Properties predicted by machine learning for real and hypothetical materials (not first-principles results)

## β-Al0.75Ga1.25O3/β-Al0.75In0.25GaO3 on β-Al1.5Ga0.5O3(010)
an ML model of a dielectric-dependent hybrid + spin-orbit coupling results
remark: this method failed a lab check
barrier height for electrons going from β-Al0.75Ga1.25O3 to β-Al0.75In0.25GaO3: -0.36 eV

## Ba0.5Pb0.5SnO3/Ba0.5Pb0.5ZrO3 on KTa0.75Nb0.25O3(001)
an ML model of a dielectric-dependent hybrid + spin-orbit coupling results
remark: this method failed a lab check
barrier height for electrons going from Ba0.5Pb0.5SnO3 to Ba0.5Pb0.5ZrO3: 1.45 eV

## Ba0.5Sr0.5Sn0.25Ge0.75O3/KNbO3 grown on KTaO3(001)
an ML model of a dielectric-dependent hybrid + spin-orbit coupling results
remark: this method failed a lab check
barrier height for electrons going from Ba0.5Sr0.5Sn0.25Ge0.75O3 to KNbO3: 0.77 eV

## Ba0.5Sr0.5TiO3/KTa0.5Nb0.5O3 grown on YInO3(001)
an ML model of a dielectric-dependent hybrid + spin-orbit coupling results
remark: this method failed a lab check
barrier height for electrons going from Ba0.5Sr0.5TiO3 to KTa0.5Nb0.5O3: -0.24 eV

## LaScO3/BaSn0.5Ge0.5O3 grown on LaInO3(001)
an ML model of a dielectric-dependent hybrid + spin-orbit coupling results
remark: this method failed a lab check
barrier height for electrons going from LaScO3 to BaSn0.5Ge0.5O3: -4.04 eV

## β-Al0.5In0.5GaO3/β-Al0.25In0.25Ga1.5O3 grown on β-AlIn0.25Ga0.75O3(001)
an ML model of a dielectric-dependent hybrid + spin-orbit coupling results
remark: this method failed a lab check
barrier height for electrons going from β-Al0.5In0.5GaO3 to β-Al0.25In0.25Ga1.5O3: 0.07 eV

## β-Al0.25In0.25Ga1.5O3/β-Al0.75In0.5Ga0.75O3 grown on β-AlGaO3(010)
an ML model of a dielectric-dependent hybrid + spin-orbit coupling results
remark: this method failed a lab check
barrier height for electrons going from β-Al0.25In0.25Ga1.5O3 to β-Al0.75In0.5Ga0.75O3: -0.08 eV

## La0.5Bi0.5Al0.25Sc0.75O3/AgTaO3 grown on CaTiO3(001)
an ML model of a dielectric-dependent hybrid + spin-orbit coupling results
remark: this method failed a lab check
barrier height for electrons going from La0.5Bi0.5Al0.25Sc0.75O3 to AgTaO3: -0.72 eV